Estimated by a model fitted to DFT

[ML-r2SCAN+rVV10] platinum (111)/CrB-structured vanadium monoboride (111) interface (remark: this method has passed no lab check, and failed one on pairs that react): ideal work of separation (W_sep) = 4.9 J/m2
[ML-r2SCAN+rVV10] Sc5Si3 (0001) on an yttrium iodide (0001) substrate (remark: this method failed a lab check: work of separation): separation work = 0.8 J/m2
[ML-r2SCAN+rVV10] AgLaOS (001) on a hexagonal molybdenum disulfide (0001) substrate: separation work = 0.8 J/m2
[ML-r2SCAN+rVV10] titanium (0001)/hafnium oxide (−111) (baddeleyite type) interface (remark: this method failed a lab check: a work of adhesion's change between two substrates): ideal work of separation (W_sep) = 2.6 J/m2
[ML-r2SCAN+rVV10] P63/m Nb3Se4(10-10) on F-43m CuI(110) (remark: this method failed a lab check: work of separation): separation work = 0.7 J/m2
[ML-r2SCAN+rVV10] cubic carbon (110) on a Sr3GeO (001) substrate: separation work = 1.5 J/m2
[ML-r2SCAN+rVV10] SrPd5 (0001) on a lead (111) substrate: separation work = 2.7 J/m2
[ML-r2SCAN+rVV10] Pm (0001) on an indium arsenide (100) substrate (remark: this method failed a lab check: work of separation): separation work = 2.3 J/m2